* BaZn(SbO4)(OH) (Pm): ML-r2SCAN largest longitudinal g 24 mV m/N
* orthorhombic InZnON (Pmc2_1, No. 26): ML-r2SCAN largest longitudinal g 75 mV m/N
* orthorhombic SnBa2S4 (Ama2, No. 40): ML-r2SCAN+rVV10 and r2SCAN largest longitudinal g 172 mV m/N
* CuHgF4 (Pm): ML-r2SCAN+U+rVV10 and HSE06 largest longitudinal g 89 mV m/N
* orthorhombic Be4SrO7 (Pmn2_1, No. 31): ML-r2SCAN largest longitudinal g 33 mV m/N
* tetragonal MgAgLaF6 (P4_2nm, No. 102): ML-r2SCAN largest longitudinal g 47 mV m/N
* rhombohedral ordered Sr3As0.5P1.5 (R3, No. 146): ML-r2SCAN+rVV10 and r2SCAN largest longitudinal g 32 mV m/N
* Zn2Cd3In4Te2Se10 (P1): ML-r2SCAN+rVV10 and r2SCAN largest longitudinal g 61 mV m/N